formula, symmetry, theory, result
RbF·H₂O, Pmma, ML-r²SCAN, r2SCAN-calculated ε_inf 2.0
Li8MgZnSi3O12, C2, ML-r²SCAN, r2SCAN-calculated ε_inf 2.7
Ta₂Ge₁₀Mo₃O₃₀, C2/m, ML-r²SCAN, electronic dielectric constant 4.7
BiCs₃F₆, P2₁/c, ML-HSE, electronic dielectric constant 2.2
LiB₂PN₄, I4̄2m, ML-GGA-PBEsol, electronic dielectric constant 5.0
CsGaPO₄·6H₂O, Imm2, ML-HSE, electronic dielectric constant 2.3
InIrS, Pmn21, ML-r²SCAN and r²SCAN+rVV10, electronic dielectric constant 18
Er₂Cs₃F₉, P3̄m1, "ML-HSE06, on the structure from r²SCAN+rVV10", ion-clamped dielectric constant from the HSE06 hybrid functional 2.2
CrTl₂YGe₂S₆, P1̄, ML-r²SCAN, r2SCAN-calculated ε_inf 9
RuMg₂Li₃O₆, C2/m, ML-r²SCAN, electronic dielectric constant 4.6
MnMoN2, P63/mmc, ML-HSE, electronic dielectric constant 14
MoCa₂F₈, C2/m, ML-HSE, electronic dielectric constant 2.3
Sr₂₁Nb₆Si₃Pb₆N₂₂, P2₁/c, ML-r²SCAN, r2SCAN-calculated ε_inf 7.7
BaZnC₂O₆, P2₁/m, ML-r²SCAN, electronic dielectric constant 2.9
V₃BaO₈, C2/m, ML-PBEsol+U, electronic dielectric constant 4.8
TiZr₄Ca₅O₁₅, Cm, ML-r²SCAN, electronic dielectric constant 4.2